{"formula": "KxNa1−xTaO3 (x = 0.5)/barium stannate heterojunction (substrate: LaInO3(001))", "xc": "an ML model of a dielectric-dependent hybrid with spin–orbit coupling", "remark": "this method failed a lab check", "CBO (BaSnO3 relative to K0.5Na0.5TaO3) [eV]": -0.84}
{"formula": "(C4H4N2)(C2I2F4)", "sg": "P-1", "xc": "ML-r2SCAN+rVV10", "average electron effective mass [m0]": 4.1}